Surrogate-model predictions

ML-estimated r2SCAN+rVV10 run on PtSn(10-10) [P63/mmc] on a PtAl(110) [P213] substrate finished: work of separation = 2.65 J/m²
ML-estimated r2SCAN+rVV10 run on BaSrTi2O6(100) [I4mm] [perovskite (110)] on a LiO(11-20) [P63/mmc] substrate finished: work of separation = 1.94 J/m²
ML-estimated r2SCAN+rVV10 run on Na(110) [Im-3m] on a Ba2ZrO4(001) [I4/mmm] substrate (remark: this method failed a lab check: work of separation) finished: work of separation = 0.39 J/m²
ML-estimated r2SCAN+rVV10 run on BAs(111)B [F-43m] on an YSF(0001) [P63/mmc] substrate finished: work of separation = 0.55 J/m²
ML-estimated r2SCAN+rVV10 run on Ta3Al2C(110) [P4132] on a SrMg(110) [Pm-3m] substrate finished: work of separation = 2.33 J/m²
ML-estimated r2SCAN+rVV10 run on Bi4Se3(0001) [R-3m] on an Y2C(0001) [R-3m] substrate finished: work of separation = 2.55 J/m²
ML-estimated r2SCAN+rVV10 run on TaRu(101) [P4/mmm] on an Os(10-11) [P63/mmc] substrate finished: work of separation = 6.39 J/m²
ML-estimated r2SCAN+rVV10 run on Rb2SnCl6(110) [Fm-3m] on a HfO2(110) [Fm-3m] substrate finished: work of separation = 0.43 J/m²
ML-estimated r2SCAN+rVV10 run on NbGa3(101) [I4/mmm] on a SrPd2(100) [Fd-3m] substrate finished: work of separation = 2.67 J/m²
ML-estimated r2SCAN+rVV10 run on R-3m Ti5Al2C3(0001) on P-4m2 InGaSb2(100) [zincblende (110)] (remark: this method failed a lab check: work of separation) finished: work of separation = 2.62 J/m²
ML-estimated r2SCAN+rVV10 run on Th2N2Te(101) [I4/mmm] on a KPrO2(0001) [R-3m] substrate finished: work of separation = 0.6 J/m²
ML-estimated r2SCAN+rVV10 run on Ti6O(0001) [P-31c] on an YPt3(111) [Pm-3m] substrate finished: work of separation = 5.11 J/m²